PdAlP2 in Pca21 by ML-HSE06 → estimated band-gap energy 0.00 eV